Machine-learning estimates, not calculations

ML-HSE gives a chlorine-for-silicon substitution next to a carbon self-interstitial in 4H-silicon carbide in P63mc, hexagonal a binding energy of the complex for neutral defects (isolated defects minus complex) of 4.19 eV. ML-predicted HSE gives an aluminum-for-hafnium substitution next to an interstitial nickel atom in hafnia in Pca21, orthorhombic a binding energy of the complex for neutral defects (isolated defects minus complex) of 3.34 eV.